Surrogate-model predictions

ML-predicted HSE06 predicts that a nearest-neighbor In(Sn)–Cl(O) pair in rutile tin(IV) oxide [P42/mnm] (remark: shallow levels aren't counted) has a transition level above valence band (+1/0) of 0.56 eV. ML-HSE06 predicts that a nearest-neighbor Zr(Si)–S(N) pair in β-trisilicon tetranitride (remark: shallow levels aren't counted) has a transition level below conduction band (0/-1) of 1.41 eV. surrogate HSE06 gives Ca on Al's site next to Mo on Al's site in wurtzite AlN [P63mc] (remark: shallow levels aren't counted) a transition level above valence band (+1/0) of 2.43 eV. surrogate HSE06 predicts that a nearest-neighbor v(As)–Hf(Ga) pair in zinc blende gallium monoarsenide has a binding energy (positive if they attract) (Hf_Ga(+1) + v_As(-1) + e⁻ → Hf_Ga–v_As(-1)) of 1.11 eV. surrogate HSE06 gives Sn on Al's site next to interstitial vanadium (V, which isn't a vacancy) in α-Al2O3 [R-3c] a binding energy (positive if they attract) (between neutral defects) of 2.24 eV. ML-predicted HSE06 gives F on N's site next to interstitial Cr in wurtzite GaN [P63mc] a binding energy (positive if they attract) (Fermi level at the conduction band's bottom) of 1.14 eV. surrogate r²SCAN predicts that migration of the molybdenum interstitial in diamond-cubic germanium [Fd-3m] (q = +3) has a migration barrier of 1.37 eV. estimated HSE06 gives a nearest-neighbor Sr(Hf)–Fe(Hf) pair in monoclinic hafnium(IV) oxide a binding energy (positive if they attract) (Fe_Hf(+1) + Sr_Hf(+1) → Fe_Hf–Sr_Hf(+2)) of 0.31 eV. surrogate HSE06 predicts that a nearest-neighbor O(i)–Fe(La) pair in hexagonal lanthanum sesquioxide (remark: shallow levels aren't counted) has a transition level above valence band (+1/0) of 1.02 eV. surrogate HSE06 predicts that a nearest-neighbor O(C)–Br(Si) pair in 4H-carborundum (remark: shallow levels aren't counted) has a transition level below conduction band (+2/+1) of 2.02 eV. estimated HSE06 gives a nearest-neighbor N(i)–Sc(Ga) pair in monoclinic indium gallium zinc oxide [P2/m] (modeled as an ordered alloy) a binding energy (positive if they attract) (Sc_Ga(0) + N_i(+1) → Sc_Ga–N_i(+1)) of 0.25 eV. ML-predicted HSE06 gives a nearest-neighbor v(O)–Ta(Sc) pair in bixbyite scandium sesquioxide (remark: shallow levels aren't counted) a transition level above valence band (0/-1) of 5.19 eV. ML-predicted HSE06 predicts that migration of the tantalum interstitial in zinc blende aluminium arsenide [F-43m] (q = +4) has a migration barrier of 2.07 eV. surrogate r²SCAN predicts that migration of the boron interstitial in monoclinic zirconium(IV) oxide [P21/c] (q = -1) has a migration barrier of 1.68 eV. ML-predicted r²SCAN predicts that migration of the molybdenum interstitial in cuprite red copper oxide [Pn-3m] (q = 0) has a migration barrier of 0.69 eV. ML-HSE06 predicts that a nearest-neighbor Na(i)–v(O) pair in alpha-quartz germanium(IV) oxide (remark: shallow levels aren't counted) has a transition level above valence band (+1/-1) of 4.73 eV.